- SrCaMgAs2 (space group Cmc21): ML-HSE06 electronic contribution to the dielectric constant 7.6
- rhombohedral Zn3Fe2Te6 (space group R3): ML-r2SCAN and r2SCAN+rVV10 electronic contribution to the dielectric constant 11
- orthorhombic Ba2Nb2O7 (space group Cmcm): ML-HSE06 electronic contribution to the dielectric constant 4.3
- tetragonal Er2Zr2O7 (space group I4_1/a): ML-HSE06 electronic contribution to the dielectric constant 4.2
- Cs4FeRuO6 (space group P-1): ML-HSE06, on the structure from r2SCAN+U electronic contribution to the dielectric constant 3.6
- monoclinic Li6LaGe3As6 (space group C2/c): ML-HSE06 electronic contribution to the dielectric constant 9
- monoclinic BiPO3 (space group P2_1/c): ML-r2SCAN+U and HSE06 electronic contribution to the dielectric constant 4.4
- triclinic Sr6MgMn6V4Pb3O34 (space group P-1): ML-r2SCAN+U and HSE06 electronic contribution to the dielectric constant 4.9
- triclinic Ti2AgRhO3F8 (space group P1): ML-HSE06 electronic contribution to the dielectric constant 4.5
- cubic Mg31CdO32 (space group Pm-3m): ML-r2SCAN r2SCAN electronic dielectric constant 3.1
- tetragonal KMgAs (space group P4/nmm): ML-HSE06 electronic contribution to the dielectric constant 5.9
- monoclinic AlInNi4O8 (space group C2/c): ML-HSE06 electronic contribution to the dielectric constant 5.2
- monoclinic NaFe3(UO4)2(OH)6 (space group C2): ML-PBEsol+U electronic contribution to the dielectric constant 4.9
- Na2Yb8Sn3Cl12O9 (space group P21/m): ML-r2SCANh electronic contribution to the dielectric constant 4.0
- tetragonal PrOF (space group P4/nmm): ML-HSE06 electronic contribution to the dielectric constant 3.3
- P4O6 (space group Fd-3m): ML-r2SCAN r2SCAN electronic dielectric constant 2.6
- monoclinic Rb2Ti6O13 (space group C2/m): ML-HSE06 electronic contribution to the dielectric constant 4.4
- C9H14Cl6N2O4 (space group P21): ML-r2SCAN r2SCAN electronic dielectric constant 2.5
- NaBH26C14O6 (space group F-43m): ML-r2SCAN electronic contribution to the dielectric constant 2.2
- monoclinic NaLaI4 (space group P2/m): ML-HSE06 electronic contribution to the dielectric constant 3.7
- orthorhombic CoZr2O5 (space group Cmcm): ML-HSE06 electronic contribution to the dielectric constant 3.9
- triclinic MnSc3AlHf2Nb5O24 (space group P-1): ML-HSE06 electronic contribution to the dielectric constant 4.6
- SrCa2H6 (space group Pnma): ML-HSE06 electronic contribution to the dielectric constant 3.8
- monoclinic Zn2WO5 (space group Pc): ML-r2SCAN electronic contribution to the dielectric constant 4.7
- triclinic LaBi3O6 (space group P-1): ML-r2SCAN r2SCAN electronic dielectric constant 5.0
- monoclinic Cs4Li3GeS10 (space group Pm): ML-r2SCAN electronic contribution to the dielectric constant 3.6
- rhombohedral Rb4SrCaTa4O14 (space group R3m): ML-r2SCAN electronic contribution to the dielectric constant 4.2
- orthorhombic NiAg2F6 (space group Pnma): ML-r2SCAN r2SCAN electronic dielectric constant 5.4
- tetragonal Rb2MgSnO4 (space group I-4): ML-r2SCAN r2SCAN electronic dielectric constant 2.9
- monoclinic Li2KAsO4 (space group P2_1/m): ML-HSE06 electronic contribution to the dielectric constant 2.5
- KCrO2 (space group R-3m): ML-HSE06 electronic contribution to the dielectric constant 3.9
- tetragonal C10H20O6 (space group I4/mmm): ML-HSE06, on the structure from r2SCAN+rVV10 HSE06 electronic dielectric constant 2.3